Predictions of a model fitted to DFT for real and hypothetical materials (not calculations):

When copper interstitial migration in cubic ScCu3 (Pm-3m) (path: the easiest) is calculated with ML-r2SCAN on a learned potential's paths, the migration barrier is 0.12 eV.

We ran ML-DFT (r2SCAN) on tetragonal Na3MoO4Cl (P4/nmm) and found that its optical dielectric constant calculated with r2SCAN is 2.56.

When scheelite LiGdF4 (at 300 K) is calculated with ML-DFT (r2SCAN), the κL (isotopically pure) is 4.9 W/(m·K).

We ran ML-r2SCAN with HSE06 band edges on P on S's site in CuNiSbS3 (P212121) (remark: further charges may be stable) and found that its (0/+1) defect level above the top of the valence band is 0.20 eV.

When the orthorhombic Ni6PtCu5 (013) surface (Immm) is calculated with ML-RPBE, the RPBE adsorption energy of C is 2.08 eV.

We ran ML-HSE06 + spin-orbit coupling on the GaAs–GaSb heterointerface (substrate: GaSb(001)) (remark: this method failed a lab check) and found that its conduction band discontinuity ΔEc (positive if higher in GaSb) is 0.76 eV.

When the cubic AlAs(110)/cubic ZnGa2O4(110) interface, lattice match 2 is calculated with ML-r2SCAN+rVV10 (remark: this method failed a lab check), the work of separation is 1.69 J/m2.

When Zn(0001)/Sn-ended Ti2SnC(0001) (211 MAX type) is calculated with ML-r2SCAN+rVV10 (remark: this method failed a lab check), the work of separation is 1.24 J/m2.

We ran ML-HSE06 + spin-orbit coupling on the In0.75Al0.25As–MgSe0.25Te0.75 heterointerface (substrate: Hg0.25Cd0.75Te(001)) (remark: this method failed a lab check) and found that its conduction band discontinuity ΔEc (positive if higher in MgSe0.25Te0.75) is 1.52 eV.

We ran ML-r2SCAN+U on cubic Ca2NiTeO6 (Fm-3m) and found that its average electron effective mass is 0.41 m0.

When the Ca_Cs defect in orthorhombic Cs2AgNbS4 (Fddd) (in the growth that favours it most) is calculated with ML-r2SCAN+rVV10 with HSE06 band edges (remark: further charges may be stable), the defect formation enthalpy with the Fermi energy at midgap is 1.89 eV.

When HfSi2 on 6H-SiC(000-1) is calculated with ML-DFT (r2SCAN), the energy per unit interface area is 1.72 J/m2.